Estimated by a model fitted to DFT

We ran ML-estimated r²SCAN+rVV10 on Zn(0001) on MgO(001) (rock salt structure) (remark: this method failed a lab check: a work of adhesion's change between two substrates) and found that its work of interfacial separation per unit area is 0.51 J/m^2.

We ran ML-estimated r²SCAN+rVV10 on Ta(110) on MoN(0001) (δ-MoN structure) (remark: this method has passed no lab check, and failed one on pairs that react) and found that its work of interfacial separation per unit area is 5.47 J/m^2.

We ran ML-estimated r²SCAN+rVV10 on SrPd₅ (11-21)/Mo (110) and found that its interface separation energy is 3.91 J/m^2.

We ran ML-estimated r²SCAN+rVV10 on InS (100)/RaF₂ (111) and found that its interface separation energy is 0.89 J/m^2.

We ran ML-estimated r²SCAN+rVV10 on P4/nmm WO3(001) on C2/c LiTa3O8(110) and found that its interface separation energy is 0.15 J/m^2.

When Cmce Ga(001) on Pnma GeSe(001) is calculated with ML-estimated r²SCAN+rVV10 (remark: this method failed a lab check: work of separation), the interface separation energy is 0.57 J/m^2.

When Nb (100)/RuO₂ (101) is calculated with ML-estimated r²SCAN+rVV10, the interface separation energy is 4.72 J/m^2.

We ran ML-estimated r²SCAN+rVV10 on BeTe (100)/CeO₂ (110) and found that its interface separation energy is 2 J/m^2.

We ran ML-estimated r²SCAN+rVV10 on F-43m CuBr(110) on P-1 Ca2V2O7(001) and found that its interface separation energy is 0.34 J/m^2.

When P6/mmm CoSn(10-10) on Pm-3m PdCu3(100) is calculated with ML-estimated r²SCAN+rVV10, the interface separation energy is 3.16 J/m^2.

We ran ML-estimated r²SCAN+rVV10 on Mo (110)/orthorhombic BaTiO₃ (010) (remark: this method failed a lab check: work of separation) and found that its interface separation energy is 1.78 J/m^2.

We ran ML-estimated r²SCAN+rVV10 on Tb (0001)/ZrIr₃ (111) and found that its interface separation energy is 4.14 J/m^2.

When SrCN₂ (11-20)/tetragonal BaTiO₃ (110) is calculated with ML-estimated r²SCAN+rVV10, the interface separation energy is 1.13 J/m^2.

When Pnma SrRuO3(010) on F-43m ZnTe(100) is calculated with ML-estimated r²SCAN+rVV10 (remark: this method failed a lab check: work of separation), the interface separation energy is 0.92 J/m^2.

When ZrGe₂ (001)/Sc₃InN (110) is calculated with ML-estimated r²SCAN+rVV10, the interface separation energy is 2.07 J/m^2.

We ran ML-estimated r²SCAN+rVV10 on Pnma LaGaO3(001) on Pnma YScO3(100) and found that its interface separation energy is 2.94 J/m^2.